Estimates, from a fitted model

Columns: ML-estimated volume per atom [Å³]; ML-estimated bulk modulus [GPa]
Bi2F4S4Sr3 is 21.0, 59
potassium sodium magnesium fluoride (K0.06Na0.94MgF3) is 11.42, 74
CCo5 (I4/mcm) is 10.04, 213
ScNiGa3 intermetallic is 15.80, 104
Bi4ClIrO8 is 15.70, 71
GaPdCl4 is 26.1, 14.1
potassium europium selenide (KEuSe2) is 29.5, 37.9
H2SnSr3 is 26.4, 30.9
potassium lithium tin fluoride (KLiSnF6) is 14.23, 28.2
AsClMg3O4 is 14.08, 67
BrV2S4 (Cc) is 20.7, 26.5
Li2Ni2O7SiTi is 9.78, 129
Ag2C2CaO5 is 12.78, 62
palladium iron gallium oxide (Pd0.5Fe0.5Ga2O4) is 10.81, 188
Ca3P3ClO10 is 13.57, 79
Tm3Mg intermetallic is 28.2, 44.9
Er3B3Cu2Se2O17 is 11.80, 91
As2CaK2MgO8 is 14.03, 66
InGaHgTe4 is 32.5, 29.9
BiCaLiMo4P3 is 17.50, 111
europium hafnate is 13.28, 180
Rb2CdSnS4 is 28.6, 21.5
K1.8Cs0.2Hf3OF12 is 13.70, 66
AlSiH9C3Br2O is 13.44, 10.3